A fitted model's guesses (not calculations)

| formula | symmetry | system | functional | remark | result |
|---|---|---|---|---|---|
| Sb(0001) on YAlO3(100) (orthorhombic perovskite structure) | - | - | ML-r²SCAN+rVV10 | this method failed a lab check | work of interfacial separation per unit area 0.43 J/m^2 |
| cubic LaMg$_{2}$ (111)/scheelite hafnium germanate (112) interface | - | - | ML-r²SCAN+rVV10 | this method failed a lab check | interface separation energy 3.19 J/m^2 |
| MgCd9Ni2Se12 | P-43m | temperature: 300 | ML-DFT (r2SCAN) | - | average lattice thermal conductivity κ$_{L}$ at 300 K without isotope scattering (Boltzmann transport equation, r2SCAN) 3.4 W/m-K |
| Mn2CrSe3 | P21 | (001) surface, from the bulk band edges | ML-r²SCAN+rVV10 | - | IP 5.43 eV |